Machine-learning estimates, not calculations

{"formula": "zinc-blende GaAs", "case": "complex of Al replacing a Ga atom and Sn in place of one Ga atom", "xc": "ML-predicted HSE06", "binding energy (positive if they attract) (Fermi level at the valence band's top) [eV]": -0.01}